compound & space group & functional & largest longitudinal g [mV m/N] \\
\hline
BLa$_3$O$_9$W & P6$_3$ & ML-DFT-r2SCAN & 35 \\
B$_3$BiFe$_6$O$_{24}$Si$_6$ & Cc & ML-r2SCAN+U and HSE06 & 22 \\
CoGa$_2$STe$_3$ & P1 & ML-r2SCAN+rVV10 and PBEsol+U & 22 \\
BaO$_6$TeZr & P312 & ML-DFT-r2SCAN & 19 \\
CaCsFS$_3$Te & P$\bar{6}$2m & ML-DFT-r2SCAN & 68 \\
ordered Al$_{0.125}$Ga$_{0.875}$N & Cm & ML-DFT-r2SCAN & 29 \\
Be$_3$CrN$_4$ & Pmn2$_1$ & ML-DFT-r2SCAN & 20 \\
Ag4(SeO4)Te & P213 & ML-DFT-r2SCAN & 13 \\